# Learned estimates of DFT results for real and hypothetical materials (not calculations)

When amorphous Sb30Ge22Se42Te6 is calculated with an ML model of a learned potential, the density is 5.14 g/cm³.
We ran an ML model of a learned potential on melt-quenched amorphous (Y<sub>2</sub>O<sub>3</sub>)<sub>0.307</sub>(SiO<sub>2</sub>)<sub>0.379</sub>(TiO<sub>2</sub>)<sub>0.314</sub> and found that its density is 4.22 g/cm³.
We ran an ML model of a learned potential on melt-quenched amorphous (Y<sub>2</sub>O<sub>3</sub>)<sub>0.244</sub>(Al<sub>2</sub>O<sub>3</sub>)<sub>0.228</sub>(TeO<sub>2</sub>)<sub>0.425</sub>(La<sub>2</sub>O<sub>3</sub>)<sub>0.102</sub> and found that its density is 4.76 g/cm³.
We ran an ML model of a learned potential on melt-quenched amorphous (SiO<sub>2</sub>)<sub>0.59</sub>(MgO)<sub>0.37</sub>(TiO<sub>2</sub>)<sub>0.04</sub> and found that its density is 2.50 g/cm³.